Estimates, from a fitted model

Moreover, CN₆ has an ML-estimated formation enthalpy of 0.93 eV/at..